Estimates, from a fitted model

For each compound: ML-estimated Debye temperature θ_D [kelvin]; ML-estimated thermal conductivity κ [W m⁻¹ K⁻¹]; ML-estimated Young's modulus E [gigapascals]
PtLa(FeAs)4 is 309, 4.30, 140
NbTaCrV is 310, 26.7, 150
LaTaS4 is 266, 1.13, 76
ScPd0.9Pt0.1B is 378, 17.2, 170
K2Cu3Si4O12 is 402, 3.80, 76
Sb14Rh3 is 235, 3.78, 100
Zn(SbS3)2 is 234, 1.66, 43
LaNi2P0.6Ge1.4 is 330, 15.3, 130
TiNbP is 499, 21.3, 290
CrNi is 523, 49.3, 280
Nb2AuSe5 is 183, 1.45, 56
IrTiGe is 320, 4.58, 220
ScZnAg is 296, 26.8, 110
SnTe0.4S0.6 is 192, 0.69, 44
Ga3Pt4Zn is 272, 34.3, 160
V0.8Ta0.2 is 308, 15.1, 120
KSn2 is 178, 1.56, 29
Fe0.52Pt0.48 is 314, 71, 240
LuSi2Au5 is 189, 19.6, 100
YbNi2In is 244, 28.5, 110
Y5Au4 is 190, 6.6, 71
GeIrS is 407, 14.8, 250
PdLi2Si2 is 401, 30.5, 100
EuVAs is 250, 4.44, 100